Estimates, from a fitted model

For each compound: ML-estimated elastic constant C11 [GPa]; ML-estimated bulk modulus K [GPa]; ML-estimated heat of formation [eV/atom]; ML-estimated thermal conductivity k [W m⁻¹ K⁻¹]; ML-estimated mean atomic volume [Å³ per atom]
InFe₂N₃: 214, 132, -0.15, 24, 12.39
NaPbF3: 76, 41.8, -2.56, 1.0, 15.25
Na₂La₃Si₄P₃O₂₁: 182, 104, -3.20, 2.5, 12.29
In₁.₉₉Cd₀.₀₁O₃: 255, 181, -1.91, 11, 12.86
Zr₀.₂Ge₀.₈Ni [Pm3̄m, No. 221]: 229, 154, -0.49, 9, 13.37
Zn2.43Mg0.47Ca0.12Ga1.782N0.198Si3O12: 239, 149, -2.62, 2.8, 10.58
TiSn: 165, 101, -0.43, 4.4, 20.3
La₁.₈₁Sr₀.₁₉CuO₄: 251, 135, -2.91, 2.8, 13.56